Surrogate-model predictions

wurtzite AlN [#186], As_Al–Cl_N pair
functional: ML-predicted HSE
binding energy (positive if they attract) (As_Al(0) + Cl_N(0) → As_Al–Cl_N(0)): 3.01 eV

rhombohedral Al2O3 [#167], diffusion of aluminum-site copper via aluminum vacancies, corundum, q=-5
functional: ML-predicted r²SCAN
migration barrier: 2.26 eV

hexagonal GaN, La_Ga–V_N pair
functional: ML-estimated HSE
binding energy (positive if they attract) (La_Ga(0) + v_N(0) → La_Ga–v_N(0)): 1.31 eV

4H-SiC [#186], Te_Si–V_C pair
functional: ML-HSE
binding energy (positive if they attract) (Te_Si(+2) + v_C(0) → Te_Si–v_C(+2)): 2.31 eV

monoclinic HfO2 [#14], nitrogen interstitial defect complexed with a vanadium interstitial defect
functional: estimated HSE
binding energy (positive if they attract) (N_i(-1) + vanadium_i(+2) → N_i–vanadium_i(+1)): 1.5 eV

tetragonal ZrO2 [#137], diffusion of interstitial nitrogen, tetragonal, q=+1
functional: ML-predicted r²SCAN
migration barrier: 1.3 eV

Ge [Fd-3m], vanadium migration by the interstitial mechanism, diamond-cubic, charge 0
functional: surrogate r²SCAN
migration barrier: 0.96 eV

beta-Si3N4, P_N–Te_N pair
functional: ML-predicted HSE
binding energy (positive if they attract) (P_N(0) + Te_N(-1) → P_N–Te_N(-1)): 0.7 eV

α-quartz SiO2 [P3221], F on O's site next to Na on Si's site
functional: ML-estimated HSE
remark: shallow levels aren't counted
transition level above valence band (+1/0): 1.13 eV

wurtzite ZnO [P63mc], F on O's site next to Te on O's site
functional: ML-estimated HSE
binding energy (positive if they attract) (F_O(+1) + Te_O(0) → F_O–Te_O(+1)): 0.19 eV

diamond cubic Si, Ag_Si–P_Si pair
functional: ML-estimated HSE
binding energy (positive if they attract) (Ag_Si(-2) + P_Si(+1) → Ag_Si–P_Si(-1)): 1.43 eV